Machine-learning estimates for possibly hypothetical materials

[ML-HSE06 hybrid DFT] BS in R-3m, #166, F_S center (remark: further charges may be stable): (+1/0) defect level above the top of the valence band = 1.02 eV
[ML-DD-RSH-CAM] Li3O6SbZn2 in C2/m, #12, Sc_O center (remark: further charges may be stable): (+1/0) defect level above the top of the valence band = 4.61 eV